HfCu4Ni5B2S10O2 [Pnma] was studied in ML-r²SCAN+U, where its shear modulus equals 41.0 GPa.

Within ML-r²SCAN+rVV10, MoSi₂O₇ [P1̄] is found to have a shear modulus of 30.5 GPa.